Estimated by a model fitted to DFT

At the ML-r2SCAN+rVV10 level, Ta3N5(001) covered by CdF2(110) shows a work of separation of 1.94 J m⁻².